Estimated by a model fitted to DFT

- β-Ga2O3 (C2/m), Be on Ga's site next to Cd on Ga's site: ML-estimated HSE06 hybrid DFT (remark: shallow levels aren't counted) (2-/-) defect level above the top of the valence band 1.74 eV
- Si, Si-P pair (Si_{i}–P_{Si}): ML-HSE06 hybrid DFT association energy for (P_{Si}–Si_{i})^3+ from P_{Si}^+ + Si_{i}^2+ (isolated defects minus complex) -0.72 eV
- monoclinic HfO2 (P2_1/c, #14), vanadium in an interstitial position neighboring Li incorporated on the Hf sublattice: surrogate HSE06 hybrid DFT association energy for neutral defects (isolated defects minus complex) 8.97 eV
- alpha-Al2O3 (R-3c), Re on Al's site next to a vacancy of Al: ML-predicted HSE06 hybrid DFT association energy for (Re_{Al}–V_{Al})^3+ from Re_{Al}^3+ + V_{Al}^0 (isolated defects minus complex) 2.05 eV
- β-Si3N4, Sn-B pair (Sn_{Si}–B_{Si}): ML-estimated HSE06 hybrid DFT association energy for neutral defects (isolated defects minus complex) 0.32 eV
- 4H-SiC, Na-N pair (Na_{i}–N_{i}): estimated HSE06 hybrid DFT (remark: shallow levels aren't counted) (+/2+) defect level above the top of the valence band 0.45 eV
- Ge, Si diffusing interstitially, q=+2: ML-r2SCAN meta-GGA migration barrier 1.04 eV
- gallium nitride GaN, O-Be pair (O_{i}–Be_{Ga}): surrogate HSE06 hybrid DFT association energy for (Be_{Ga}–O_{i})^+ from Be_{Ga}^0 + O_{i}^+ (isolated defects minus complex) 1.66 eV
- bixbyite Y2O3, Mo-Ca pair (Mo_{Y}–Ca_{Y}): surrogate HSE06 hybrid DFT association energy for (Ca_{Y}–Mo_{Y})^0 from Ca_{Y}^- + Mo_{Y}^+ (isolated defects minus complex) 0.41 eV
- sphalerite (ZnS), O-Mo pair (O_{S}–Mo_{Zn}): ML-estimated HSE06 hybrid DFT association energy for neutral defects (isolated defects minus complex) 0.44 eV
- zinc oxide ZnO, P-Li pair (P_{Zn}–Li_{Zn}): estimated HSE06 hybrid DFT association energy for neutral defects (isolated defects minus complex) 3.14 eV
- hexagonal GeO2, vacancy-vacancy pair (V_{Ge}–V_{Ge}): surrogate HSE06 hybrid DFT association energy for neutral defects (isolated defects minus complex) 2.2 eV